Machine-learning estimates, not calculations

SiO2 in P3221, F migration by the interstitial mechanism, α-quartz, charge +1 by ML-DFT (r2SCAN) -> migration barrier 1.08 eV
alpha-aluminum(III) oxide in R3̄c, Ga_Al-Mn_Al by ML-estimated hybrid DFT (HSE06) -> complex binding energy ((Ga_Al–Mn_Al)• formed from Ga_Al× + Mn_Al•, energy released on pairing) 0.02 eV
wurtzite GaN in P63mc, Fe on Ga's site next to Zr on Ga's site by surrogate hybrid DFT (HSE06) -> complex binding energy ((Fe_Ga–Zr_Ga)• formed from Fe_Ga× + Zr_Ga•, energy released on pairing) 0.09 eV
quartz-type germanium(IV) oxide, B_Ge-Y_Ge by estimated hybrid DFT (HSE06) -> complex binding energy ((B_Ge–Y_Ge)•• formed from B_Ge• + Y_Ge•, energy released on pairing) 1.61 eV
baddeleyite (zirconium(IV) oxide), Ga_Zr-Naᵢ by surrogate hybrid DFT (HSE06) -> complex binding energy ((Ga_Zr–Naᵢ)× formed from Ga_Zr′ + Naᵢ•, energy released on pairing) 0.83 eV
Sc₂O₃ (scandium sesquioxide) in Ia3̄, Cu interstitial migration, bixbyite, q=0 by ML-predicted hybrid DFT (HSE06) -> migration barrier 0.78 eV
tungstenite (tungsten(IV) sulfide) in P6₃/mmc, K_W-Clᵢ by surrogate hybrid DFT (HSE06) -> complex binding energy ((K_W–Clᵢ)′′ formed from K_W′′ + Clᵢ×, energy released on pairing) 1.89 eV
zinc-blende Si₀.₅Ge₀.₅, Cᵢ-Feᵢ, chemically ordered alloy by surrogate hybrid DFT (HSE06) -> complex binding energy (E_F at midgap, energy released on pairing) 1.03 eV
antiferrodistortive strontium titanium trioxide, Fe_Sr-La_Sr by ML-predicted hybrid DFT (HSE06) -> complex binding energy ((Fe_Sr–La_Sr)••• formed from Fe_Sr• + La_Sr• + h⁺, energy released on pairing) -0.05 eV
cubic diamond (carbon), Al_C-Cuᵢ by surrogate hybrid DFT (HSE06) (remark: shallow levels aren't counted) -> (1+/0) CTL above the VBM 0.36 eV
BeO in P63mc, As migration by the interstitial mechanism, wurtzite, charge +1 by estimated hybrid DFT (HSE06) -> migration barrier 1.09 eV
wurtzite zinc monoxide, C_Zn-Mg_Zn by surrogate hybrid DFT (HSE06) -> complex binding energy (neutral defects, energy released on pairing) 0.24 eV
GaP (gallium monophosphide) in F4̄3m, diffusion of P-site C via P vacancies, zinc-blende, q=0 by estimated DFT (r2SCAN) -> migration barrier 2.62 eV
β-carborundum, Te_Si-v_C by estimated hybrid DFT (HSE06) (remark: shallow levels aren't counted) -> (4+/2+) CTL above the VBM 0.32 eV
diamond cubic elemental silicon in Fd3̄m, Ag_Si-Au_Si by estimated hybrid DFT (HSE06) -> complex binding energy ((Ag_Si–Au_Si)• formed from Ag_Si× + Au_Si•, energy released on pairing) 1.63 eV
cubic yttrium sesquioxide in Ia3̄, N_O-Niᵢ by ML-hybrid DFT (HSE06) -> complex binding energy ((N_O–Niᵢ)••••• formed from N_O••• + Niᵢ••, energy released on pairing) -1.24 eV
cubic boron monoarsenide in F4̄3m, Sc_B-v_B by estimated hybrid DFT (HSE06) -> complex binding energy ((Sc_B–v_B)′ formed from Sc_B× + v_B′, energy released on pairing) 0.91 eV
diamond-cubic germanium in Fd3̄m, Br_Ge-Sb_Ge by ML-predicted hybrid DFT (HSE06) (remark: shallow levels aren't counted) -> (1+/0) CTL above the VBM 0.57 eV
polar orthorhombic hafnium(IV) oxide in Pca2₁, N_O-v_O by surrogate hybrid DFT (HSE06) (remark: shallow levels aren't counted) -> (0/1-) CTL above the VBM 4.17 eV
rutile SnO2 in P42/mnm, N on O's site next to P on Sn's site by ML-estimated hybrid DFT (HSE06) (remark: shallow levels aren't counted) -> (3+/1+) CTL below the CBM 1.97 eV
In₂O₃ (diindium trioxide) in Ia3̄, He interstitial migration, bixbyite, q=+2 by surrogate DFT (r2SCAN) -> migration barrier 1.09 eV
ceria (ceric oxide) in Fm3̄m, C_O-Re_Ce by ML-hybrid DFT (HSE06) (remark: shallow levels aren't counted) -> (7+/5+) CTL below the CBM 1.9 eV
cubic zinc monoselenide, Re_Zn-v_Se by surrogate hybrid DFT (HSE06) (remark: shallow levels aren't counted) -> (3+/2+) CTL below the CBM 1.88 eV
hexagonal lanthanum sesquioxide in P3̄m1, Nb_La-Nb_La by ML-hybrid DFT (HSE06) -> complex binding energy ((Nb_La–Nb_La)× formed from Nb_La× + Nb_La×, energy released on pairing) 0.51 eV